compound	symmetry	system	theory	result
Ga2GeAsSe2	P21	(001) surface	ML-RPBE	adsorption energy of O by RPBE 1.82 eV
Tb-Ni-Al compound Tb2Ni2Al	#65	(001)-oriented surface	ML-BEEF-vdW, on RPBE's structures	adsorption energy of CO by BEEF-vdW -1.81 eV
In3 Mg5 Pd2 Si2 Sn3	#10	(001)-oriented surface	ML-RPBE	adsorption energy of N by RPBE 0.53 eV
Ti-Mn-Ga compound Ti2MnGa	#123	(100)-oriented surface	ML-r2SCAN meta-GGA	adsorption energy of NH3 by r2SCAN -1.21 eV
C8 Ge1 Si7	#216	(210)-oriented surface	an ML model of the study of adsorption in HSE06 (starting from r2SCAN's structures)	adsorption energy of NH3 by HSE06 -1.75 eV
tantalum titanium nitride (TaTi4N6)	#12	(010)-oriented surface	an ML model of the study of adsorption in HSE06+D4 (starting from r2SCAN's structures)	adsorption energy of H by HSE06+D4 -0.39 eV
titanium niobium carbide (TiNb5C5)	#8	(111)-oriented surface	an ML model of the study of adsorption in HSE06 (starting from r2SCAN's structures)	adsorption energy of H by HSE06 -0.83 eV
Li2PdH4	Cmce	(401) surface	ML-RPBE	adsorption energy of CH3 by RPBE 1.33 eV
La-Zr-Mg compound La3ZrMg12	#123	(114)-oriented surface	an ML model of the study of adsorption in HSE06+D4 (starting from r2SCAN's structures)	adsorption energy of H by HSE06+D4 -1.00 eV
La-Ag-Ga compound La2Ag6Ga3	#189	(10-11)-oriented surface	an ML model of the study of adsorption in HSE06 (starting from r2SCAN's structures)	adsorption energy of H by HSE06 -0.42 eV
niobium telluride (Nb9Te8)	#1	(10-1)-oriented surface	ML-r2SCAN meta-GGA	adsorption energy of O by r2SCAN -0.87 eV
barium gold nitride (Ba6Au2N)	#14	(110)-oriented surface	ML-RPBE	adsorption energy of H by RPBE -0.51 eV
W-Zn compound WZn3	#59	(100)-oriented surface	ML-RPBE	adsorption energy of H by RPBE -0.49 eV
lithium iridium germanide (LiIrGe4)	#140	(100)-oriented surface	ML-BEEF-vdW, on RPBE's structures	adsorption energy of H by BEEF-vdW -0.11 eV
Ho-Mg compound Ho2Mg	#63	(100)-oriented surface	ML-BEEF-vdW, on RPBE's structures	adsorption energy of S by BEEF-vdW -3.81 eV
AgCrSnSe3	Cmcm	(201) surface	ML-RPBE	adsorption energy of OH by RPBE 0.32 eV
Ba-Mg-In compound Ba3MgIn	#69	(100)-oriented surface	ML-RPBE	adsorption energy of H by RPBE -0.51 eV
GeIrSi2	Pmc21	(110) surface	an ML model of the study of adsorption in HSE06 (starting from r2SCAN+rVV10's structures)	adsorption energy of S by HSE06 -1.00 eV
Ga2Sn3	I4/mmm	(110) surface	an ML model of the study of adsorption in HSE06 (starting from r2SCAN's structures)	adsorption energy of CO by HSE06 -0.07 eV
Ba3ZnAl4	P1	(120) surface	ML-r2SCAN meta-GGA	adsorption energy of F by r2SCAN -2.79 eV
beryllium molybdenum cobalt oxide (BeMoCoO4)	#62	(100)-oriented surface	ML-RPBE	adsorption energy of CO by RPBE -0.91 eV
Ca-Mn-Bi compound CaMn2Bi2	#164	(10-11)-oriented surface	ML-RPBE	adsorption energy of H by RPBE 0.76 eV
La12Sn2HgP3S6	Cc	(101) surface	an ML model of the study of adsorption in HSE06 (starting from r2SCAN+rVV10's structures)	adsorption energy of O by HSE06 -1.83 eV
LaCuGaGe2	I-4m2	(100) surface	an ML model of the study of adsorption in HSE06+D4 (starting from r2SCAN's structures)	adsorption energy of H by HSE06+D4 -0.25 eV